Rough figures, taken from calculations and perturbed at random.

In approximate r2SCAN, the lowest energy found relative to the nearest-neighbour configuration for defects 4.03 Å apart in charge state 0 associated with a defect pair of a nitrogen-for-oxygen substitution and a titanium-for-indium substitution in bixbyite indium oxide is about 0.21 eV.
Approximate PBE0 puts the (4+/0) level relative to the valence band maximum for C on O's site next to a vacancy of O in bixbyite In2O3 (Ia-3) (remark: the host may rearrange around C_O–v_O(+4)) at 2.63 eV.
For a defect pair of a tungsten-for-hafnium substitution and a zirconium monovacancy in HZO (Pc, No. 7, long-range-ordered alloy) (remark: a level of W_Hf–v_Zr may be missing), the approximate r2SCAN metastable (4−/5−) level relative to the valence band maximum is 4.77 eV.
Going by approximate HSE06, the binding energy for (N_O-N_O)^2+ from N_O^0 + N_O^2+ (positive = bound) for N on O's site next to N on O's site in hexagonal La2O3 (P-3m1) (remark: the host may rearrange around N_O(+2); a level of N_O–N_O may be missing) should be 3.34 eV.
This section concerns Si replacing Ga or In at the interface of In0.25Ga0.75As grown on GaAs(001) (1.56 × 10¹⁴ atoms per square centimeter), whose E(dopant in In0.25Ga0.75As) − E(dopant in GaAs) in approximate r2SCAN is -0.04 eV.
The interfacial segregation energy (Si bulk reference) obtained with approximate r2SCAN for Ga substituting for Ge or Si at the Si0.75Ge0.25/Si(110) heterointerface (1.19 × 10¹⁴ atoms per square centimeter) (remark: the alloy is an ordered stand-in) is -0.09 eV.
In the approximate r2SCAN description of interstitial chromium diffusion in θ-alumina (q = 0, unpaired electrons: 4), the (2 0 1) in-plane migration barrier (upper bound) is about 2.63 eV.
[approximate r²SCAN+rVV10 with HSE06 band edges] The Ec(GaS) - Ec(SbI3) for the 2D heterostructure GaS/SbI3 is 0.9 eV.
Based on approximate r²SCAN+rVV10 with HSE06 band edges, the p-type Schottky barrier height for MgO(100) covered by Hf3Te2(001) (remark: this method failed a lab check: a barrier's change between two metals on one substrate) is estimated at about 1.80 eV.
Entry for the 2D heterostructure Mo0.25W0.75Te2/Bi2Se3 (remark: unreliable, as it has next to no gap): approximate r²SCAN+rVV10 with HSE06 band edges Ec(Mo0.25W0.75Te2) - Ec(Bi2Se3) = about 1.45 eV.
Checked the approximate r2SCAN per-defect segregation energy for a Σ13(510) grain boundary in Cu with its roomy atom taken out and S for its tight atom and got -0.51 eV.
Result for the 2D heterostructure In2Se3-oct/MoO3 (remark: unreliable, as it has next to no gap), approximate r²SCAN+rVV10 with HSE06 band edges level, Ec(In2Se3-oct) - Ec(MoO3): 1.32 eV.
The short answer is that the approximate r2SCAN metastable (0/−) level relative to the valence band maximum for F on O's site next to Mg on Zr's site in monoclinic ZrO2 (P21/c) is about 0.0 eV.
Modelling sample 4 of the a-Ti0.33(Si,Ge)0.67/Si0.5Ge0.5 contact stack with Sn in place of Ge in the film (site 4, coordination shell of 2 Ti, 3 Ge and 1 Si) with approximate r²SCAN (VASP, relaxed), one finds that the dopant segregation energy referenced to the bulk is -0.52 eV.
Using approximate HSE06, we find that the metastable (5+/4+) level relative to the valence band maximum for a defect pair of a carbon-for-oxygen substitution and a lanthanum-for-hafnium substitution in hafnium oxide (Pca2_1, No. 29) (remark: the host may rearrange around C_O–La_Hf(+5); C_O–La_Hf(+5) may not be converged) is 3.24 eV.
